All values below are estimates from a machine-learned model of what the named method would give, not calculations or measurements. Some random noise has been added.

The surrogate r2SCAN functional places the interface segregation energy (referenced to the dopant inside the semiconductor, negative if the best interface site attracts it) for the WGe2/Si(001) interface with the Pd_i defect (remark: an idealized interface) at -1.2 eV.
Within the surrogate r2SCAN approximation, the energy of segregation (dopant at the optimal interface site minus dopant in the semiconductor) for interstitial Co at the interface of Si(001) with an overlayer of Nb (remark: an idealized interface) takes the value -2.69 eV.
As for interstitial C at the boundary between SiGe(110) and a film of Hf4CuSi4 (relaxed from COD 7213544) (remark: an idealized interface), the segregation energy (energy change on moving the dopant from inside the semiconductor to its most stable interface site) with surrogate r2SCAN comes out at -2.2 eV.
The surrogate r2SCAN functional places the best-site segregation energy for Sb on the Ge sublattice at the boundary between Ge(111) and a film of VSi2 (remark: an idealized interface) at -1.1 eV.
The surrogate r2SCAN value of the dopant segregation energy for one Mo atom in an interstitial position at the interface between VGe2 (CrSi2 type) and Si(110) (remark: an idealized interface) is -2.1 eV.
At the surrogate r2SCAN level, the interface segregation energy (lowest-energy interface site minus semiconductor bulk site) for a substitutional Sn atom placed at the Ti3Pd5-on-Si(110) interface (remark: an idealized interface) is about -0.4 eV.
For the segregation energy (best interface site versus semiconductor bulk, negative values favour pile-up) of an extra Ti atom between lattice sites at the Er3Si5/Ge(001) interface (remark: an idealized interface), surrogate r2SCAN yields -1.9 eV.
Evaluating the dopant segregation energy for O at an interstitial site at the interface of PdCoO2 on Si(111) (remark: an idealized interface) with surrogate r2SCAN gives about -1.8 eV.
Note on an interstitial Ni atom at the buried interface of Mo2C (ζ-Fe2N type)-covered Si(110) (remark: an idealized interface): dopant segregation energy with surrogate r2SCAN is -1.6 eV.
The surrogate r2SCAN segregation energy per atom (most stable interface position minus a position inside the semiconductor) for interstitial N at the interface that Si(001) forms with TaGe2 (CrSi2 type) (remark: an idealized interface) is about -2.49 eV.
At the surrogate r2SCAN level, the interface segregation energy for the Ga_Si substitutional defect at the Si(001) face beneath a layer of PtGe (remark: an idealized interface) is about -0.7 eV.
In this work, the segregation energy per atom (most stable interface position minus a position inside the semiconductor) for S on the Si sublattice at the interface of Ti3Sb (relaxed from COD 1531827) on SiGe(001) (remark: an idealized interface) at the surrogate r2SCAN level is -3.27 eV.
For reference, the surrogate r2SCAN interfacial segregation energy (energy at the preferred interface site, taking the semiconductor interior as zero) for Pt on Ge(001) with a single Fe interstitial at the interface (remark: an idealized interface) is about -1.9 eV.
With surrogate r2SCAN, the energy of segregation (dopant at the optimal interface site minus dopant in the semiconductor) for the Al_i defect at the Sb/Si(110) interface (remark: an idealized interface) is -2.02 eV.
Surrogate r2SCAN | a single Na interstitial at the interface of Hf (hcp) on Si(110) (remark: an idealized interface) | solute segregation energy (energy with the dopant at its preferred interface site less that with it in the semiconductor) | -1.3 eV
